Machine-learning estimates for possibly hypothetical materials (not calculations).

bilayer AsPO4 / ML-r2SCAN+rVV10 (remark: this method failed a lab check) / interfacial work of separation: 0.31 J m-2
CsVF3 in #160, Va_{V}^{×} defect, V-rich / ML-r2SCAN+U+rVV10 / formation energy E_f: 1.9 eV